Estimates from a network trained on simulations (not calculations):

TbInF4 (Cm, monoclinic); ML-DFT-r2SCAN; shear modulus of elasticity: 19.5 GPa
film of tin(100) on Ca-terminated calcium titanate (010) (orthorhombic perovskite structure); ML-r2SCAN+rVV10 with HSE06 band edges; electron Schottky barrier: 0.77 eV
a-Si33.7P6.4O12.6N47.3; ML-r2SCAN+rVV10 (remark: a learned potential made the glass); modulus of elasticity: 216 GPa
Li4TaNb3O12 (R3, rhombohedral), neutral Va_O defect, in the oxygen-rich limit; ML-DFT-HSE06; formation energy: 6.26 eV
Tl3W on amorphous SiO2; ML-DFT-r2SCAN (remark: a learned potential made the glass); work of separation with slabs frozen at the interface geometry: 0.14 J m-2
Cu2CdGeO4 (Pmc21, orthorhombic), (001) surface; ML-DFT-r2SCAN; E_vac − E_VBM: 4.81 eV
Hg2(ScF4)F3 (R-3, rhombohedral); ML-HSE06+D3; estimated E_gap: 4.13 eV
film of molybdenum(110) on strontium stannate (001) (orthorhombic perovskite structure); ML-r2SCAN+rVV10 (remark: this method failed a lab check); work of separation: 3.14 J m-2
tetragonal tin(100)/cubic strontium oxide (100) stack; ML-r2SCAN+rVV10 (remark: this method failed a lab check); work of separation: 0.63 J m-2
amorphous Te67Al25Zr8 oxide; ML-r2SCAN with HSE06's shift (remark: a learned potential made the glass; this method failed a lab check); estimated Tauc optical gap: 3.77 eV
Sc6Al2O (Fm-3m, cubic), (111) surface; ML-r2SCAN+rVV10; surface energy per unit area: 1.37 J m-2
NdOsO3 (Cmcm); ML-DFT-r2SCAN; Drude plasma frequency: 1.60 eV
Ag8GeS6 (Pmn21); ML-DFT-r2SCAN; electron band mass: 0.200 m0
Ga7InO12 (P-1, triclinic); ML-DFT-HSE06; estimated E_gap: 3.93 eV
a-Si-Mg-Sn-Ge-O (cation ratio Si:Mg:Sn:Ge = 32:31:29:8); ML-DFT-r2SCAN (remark: a learned potential made the glass); low-frequency dielectric constant: 9.2
La2OSe2 (P21/c), (112) surface; ML-DFT-r2SCAN; E_vac − E_VBM: 5.06 eV
amorphous Sr0.6Ta0.4O1.6/monolayer tungsten disulfide gate stack; ML-r2SCAN with hybrid band edges (remark: a learned potential made the glass; this method failed a lab check); conduction band offset (CBO, Sr0.6Ta0.4O1.6 minus WS2): 3.11 eV
Be5Au/O-terminated diamond(111) contact; ML-r2SCAN with HSE06 band edges (remark: this method failed a lab check); electron Schottky barrier: 2.53 eV
CaScAu2 (Fm-3m, cubic); ML-DFT-r2SCAN; Drude plasma frequency calculated with r2SCAN: 6.02 eV
Y4As2Te3 (P-3m1, trigonal); ML-r2SCAN+rVV10; average linear thermal expansivity at T = 300 K: 12.4 10⁻⁶/K
Dy2W (P-3m1, trigonal), (01-12) surface; ML-DFT-r2SCAN; vacuum work function: 3.05 eV
amorphous zirconia with a Ba3Ni metal gate, with 4.5 interfacial O atoms per nm²; ML-DFT-r2SCAN (remark: a learned potential made the glass; this method failed a lab check); effective work function: 3.44 eV
cubic platinum(111)/hexagonal NdGa2(10-11) stack, fit 2; ML-r2SCAN+rVV10 (remark: this method failed a lab check); work of separation: 3.81 J m-2
amorphous Fe78B14Ta8; ML-DFT-r2SCAN (remark: a learned potential made the glass; the modulus is about 15% above a fully relaxed glass's); modulus of elasticity: 162 GPa